Machine-learning estimates, not calculations

Calculations on Fm3̄m YP(100)/Pm3̄m YZn(110) with ML-estimated r²SCAN+rVV10 yield a work of separation of 1.52 J/m².
With ML-estimated r²SCAN+rVV10, we obtain for Pnnm CuSe₂(001)/P3̄1m CaSb₂O₆(112̄0) (remark: this method failed a lab check: work of separation) a work of separation of 0.72 J/m².
Calculations on P6/mmm ThNi₂(0001)/Pnma YFeO₃(110) with ML-estimated r²SCAN+rVV10 (remark: this method failed a lab check: work of separation) yield a work of separation of 2.77 J/m².
With ML-estimated r²SCAN+rVV10, we obtain for Cmcm V₂B₃(010)/Pm3̄n V₃Ge(100) a work of separation of 4.96 J/m².